# Output of a DFT surrogate for materials that may not exist (not simulated directly)

We ran an ML model of a learned potential on glassy Si₀.₈₁Sc₀.₁₉OxNy (N/(N+O) = 0.14) and found that its dens. is 2.6 g/cm³.
We ran an ML model of a learned potential on glassy Ga₁₄Ge₁₀Se₇₀Te₆ and found that its dens. is 4.4 g/cm³.
When amorphous Ge oxynitride with 37% N is calculated with an ML model of a learned potential, the dens. is 3.9 g/cm³.
When glassy Si₀.₈₆Sr₀.₁₄O₁.₈₆ is calculated with an ML model of a learned potential, the dens. is 2.5 g/cm³.
When amorphous As31Ge23Si13Te24Se9 is calculated with an ML model of a learned potential, the dens. is 4.7 g/cm³.
When glassy La₀.₅₅Si₀.₃₄Y₀.₁₁OxNy (N/(N+O) = 0.3) is calculated with an ML model of a learned potential, the dens. is 5.2 g/cm³.
When glassy Ge₂₀Sb₁₅Te₆₅ is calculated with an ML model of a learned potential, the dens. is 5.7 g/cm³.
We ran an ML model of a learned potential on glassy Si₀.₉₂Sr₀.₀₈OxNy (N/(N+O) = 0.37) and found that its dens. is 2.8 g/cm³.
We ran an ML model of a learned potential on amorphous Y36Sb36Co28 oxide and found that its dens. is 4.7 g/cm³.
When glassy GeOxNy (N/(N+O) = 0.32) is calculated with an ML model of a learned potential, the dens. is 3.8 g/cm³.
When glassy Si₀.₉₅Sr₀.₀₅OxNy (N/(N+O) = 0.35) is calculated with an ML model of a learned potential, the dens. is 2.7 g/cm³.
We ran an ML model of a learned potential on glassy Si₀.₄₃Ta₀.₃₈Al₀.₁₉O₂.₀₉₅ and found that its dens. is 4.1 g/cm³.